Surrogate-model predictions

estimated r2SCAN+rVV10 run on Pm-3m MgAu(100) on Fm-3m Rb2Te(111) (remark: this method failed a lab check: work of separation) finished: work of separation = 0.5 J/m²
estimated r2SCAN+rVV10 run on Zr2Se (100) deposited on HoMg (110) finished: work of separation = 1.8 J/m²
estimated r2SCAN+rVV10 run on F-43m NbRuSb(110) on Cmcm CaPtO3(110) finished: work of separation = 3.5 J/m²
estimated r2SCAN+rVV10 run on Ba3SnO (110) deposited on Al (110) finished: work of separation = 1.1 J/m²